Surrogate-model predictions

A complex of the Li interstitial and the Fe interstitial in zinc-blende BAs was studied in ML-estimated hybrid DFT (HSE06) (remark: shallow levels aren't counted), where its double donor level (2+/+) above Ev equals 0.43 eV.